Be(0001) on SrF2(110) (fluorite structure) by ML-r2SCAN+rVV10 with HSE06 band edges => n-type SBH 4.16 eV
In(101) on NaTaO3(001) (orthorhombic perovskite structure) by ML-r2SCAN+rVV10 with HSE06 band edges => n-type SBH 0.05 eV
NpCrSr2O6 (I4/m, no. 87) by ML-r2SCAN+U => effective mass (holes) 5.2 mₑ
Cd3Pt on amorphous HfO2 by ML-r2SCAN meta-GGA (remark: a learned potential made the glass) => work per unit area to separate the interface without relaxation 0.80 J m⁻²
MgY2BaO5 (Pnma, no. 62), interstitial oxygen (O_i), growth conditions most conducive to defect formation by ML-r2SCAN with HSE06 band edges (remark: further charges may be stable) => formation energy with the Fermi level at midgap 1.36 eV
ZrScCu2 (P63/mmc), (10-10) surface by ML-r2SCAN meta-GGA => vacuum work function 3.45 eV
MoSc2O6 (Pbcn, no. 60) by ML-r2SCAN meta-GGA => r2SCAN high-frequency relative permittivity 5.41
GaMg2AgTe4 (I-42m, no. 121), hydrogen interstitial (H_i), growth conditions most conducive to defect formation by ML-r2SCAN+rVV10 with HSE06 band edges (remark: further charges may be stable) => formation energy with the Fermi level at midgap 1.87 eV
Rh2TiScSbTe (P-4m2, no. 115) by ML-r2SCAN meta-GGA => formation enthalpy -1.05 eV per atom
Ir/H-terminated diamond (111) metal-semiconductor junction by ML-r2SCAN meta-GGA => specific interfacial energy 1.87 J m⁻²
Hf in Ag at 450 K by ML-r2SCAN meta-GGA => segregation free energy at grain boundaries (ΔF_seg) -0.12 eV
C10H11F3O2Mo (P-1, no. 2) by ML-r2SCAN+rVV10 => effective mass (holes) 22.0 mₑ
film of cubic Ba3SnO (100) on rhombohedral In5Cl9 (10-11) by ML-r2SCAN+rVV10 with HSE06 band edges (remark: this method failed a lab check) => n-type SBH 0.32 eV
(HfO2)0.742(B2O3)0.182(Nb2O5)0.075 glass by ML-r2SCAN+rVV10 (remark: a learned potential made the glass) => formation energy -3.29 eV per atom
AgBaF5 (C2/c, no. 15) by ML-r2SCAN meta-GGA => estimated E_gap 0.82 eV
PbSn3ZrHf3O16 (Cmcm, no. 63) by ML-r2SCAN meta-GGA => shear modulus 93 GPa